Neural-network predictions for possibly hypothetical materials (not calculations)

crystal  symmetry  method  cohesive energy [eV per atom]
Mn14MoPt  P4/mmm  ML-r²SCAN  3.59
tetragonal HfRh2Sc2Zn2  I4/mmm, No. 139  ML-r²SCAN  4.67
tetragonal Na3NiSe5U  P-4m2, No. 115  ML-r²SCAN  3.77
triclinic Ba3FeO12Y4  P-1, No. 2  ML-r²SCAN  6.07
monoclinic Cd6Cs4Li2Se9  C2/m, No. 12  ML-r²SCAN+rVV10  2.95
RaAg2SnSeO3  Ama2  ML-r²SCAN  4.01
monoclinic Cu2PdSb2  P2_1/m, No. 11  ML-r²SCAN+rVV10  3.77
monoclinic Mn8O16Pt3Si  Pm, No. 6  ML-r²SCAN  5.18
monoclinic Ag2PdTe6  P2_1/c, No. 14  ML-r²SCAN+rVV10  2.95
orthorhombic S3Sc4  Cmmm, No. 65  ML-r²SCAN+rVV10  5.57
Sr3Ga2Ge3  Cmcm  ML-r²SCAN  3.42
triclinic C11H17GaO3V  P-1, No. 2  ML-r²SCAN+rVV10  4.61
CuGa3PZn5  P21  ML-r²SCAN  2.40
tetragonal Ga7P2Sn  I4/mmm, No. 139  ML-r²SCAN  3.01
monoclinic AlCuSr3  C2/m, No. 12  ML-r²SCAN  2.64
cubic GeNbNiZn  F-43m, No. 216  ML-r²SCAN  4.25
monoclinic MoP2S  C2/m, No. 12  ML-r²SCAN  4.33
orthorhombic BHfRu  Pbam, No. 55  ML-r²SCAN  7.12
monoclinic Fe2GePd6Sn  C2/m, No. 12  ML-r²SCAN  4.40
orthorhombic NpO6RbW  Imma, No. 74  ML-r²SCAN  6.11
AlAu2Sn6  C2/m  ML-r²SCAN  3.34
monoclinic Ca2MgN3  C2/m, No. 12  ML-r²SCAN  4.17
trigonal CHf2Ni2  P-3m1, No. 164  ML-r²SCAN  6.48
rhombohedral N8ReSc4Ti3  R-3m, No. 166  ML-r²SCAN  6.59